# Approximate values from a learned model for real and hypothetical materials (not simulated directly)

With ML-HSE, we obtain for As6 Mg5 Si2 in Pbam, No. 55 a predicted band gap of 0.7 eV.

Calculations on As1 K1 Se1 Zr1 in R3m, No. 160 with ML-DD-r²SCANH with spin-orbit coupling yield a predicted band gap of 1.1 eV.

Calculations on Cu1 K1 O6 W1 Y1 in P1, No. 1 with ML-HSE yield a predicted band gap of 3.6 eV.

Calculations on Cd1 Se2 Zn1 in P4̄m2, No. 115 with ML-HSEsol yield a predicted band gap of 1.8 eV.

With ML-HSE, we obtain for MgLa7Cu4Ce4O24 in Pm a predicted band gap of 1.7 eV.

With ML-HSE, we obtain for Cs3 O6 Pa1 Sr2 in C2/m, No. 12 a predicted band gap of 4.4 eV.

With ML-HSE, we obtain for ZnNi2SbS6 in I4/m a predicted band gap of 0.0 eV.

With ML-HSE, we obtain for Ca3Ta4N8 in R-3m a predicted band gap of 0.0 eV.